Estimates for ideal, clean interfaces

crystal	functional	remark	W_sep [J/m2]
TiSi2(010) [Fddd] grown on Lu(10-10) [P63/mmc]	ML-predicted r2SCAN+rVV10	-	3.22
Im-3m K(100) on Fm-3m ZrN(100)	ML-predicted r2SCAN+rVV10	-	0.41
Pm-3m LaZn(111) on R-3c Al2O3(0001)	ML-predicted r2SCAN+rVV10	this method failed a lab check: work of separation	2.08
Ir(001) bonded to LaPO4(001) (monazite type)	ML-predicted r2SCAN+rVV10	this method failed a lab check: a work of adhesion's change between two substrates	0.94
ScPt(110) [Pm-3m] grown on BN(110) [F-43m]	ML-predicted r2SCAN+rVV10	this method failed a lab check: work of separation	1.32
Na(110) bonded to B-ended NbB2(0001) (aluminium diboride type)	ML-predicted r2SCAN+rVV10	this method has passed no lab check, and failed one on pairs that react	1.94
Mg(10-10) [P63/mmc] grown on WC(10-11) [P-6m2]	ML-predicted r2SCAN+rVV10	-	2.57
Re(0001) bonded to SrMoO3(110) (cubic perovskite type)	ML-predicted r2SCAN+rVV10	this method has passed no lab check, and failed one on pairs that react	2.49
MoP(10-11) [P-6m2] grown on GaSb(110) [F-43m]	ML-predicted r2SCAN+rVV10	this method failed a lab check: work of separation	1.92
P2/c Lu2WO6(101) on Fm-3m LiBr(110)	ML-predicted r2SCAN+rVV10	-	1.05
ZrMo2(111) [Fd-3m] grown on Pd2Si(0001) [P-62m]	ML-predicted r2SCAN+rVV10	-	4.09
Y2BiO2(103) [I4/mmm] grown on RuAl(100) [Pm-3m]	ML-predicted r2SCAN+rVV10	-	2.75
TaP(103) [I41md] grown on NiGe(101) [Pnma]	ML-predicted r2SCAN+rVV10	-	3.06
Hf2Si(101) [I4/mcm] grown on WP2(010) [Cmc21]	ML-predicted r2SCAN+rVV10	-	3.45
Ba2ZrO4(001) [I4/mmm] grown on Ga2Te5(121) [I4/m]	ML-predicted r2SCAN+rVV10	-	0.64
Pd(110) [Fm-3m] grown on La(0001) [P63/mmc]	ML-predicted r2SCAN+rVV10	-	4.42